# Properties predicted by machine learning for possibly hypothetical materials

Calculations on a N-for-Ge substitution in Cu₂HgGeS₄ (Pmn2₁) with ML-r²SCAN with HSE06 band edges (remark: further charges may be stable) yield a trap level E_t − E_v (0/−1) of 0.8 eV.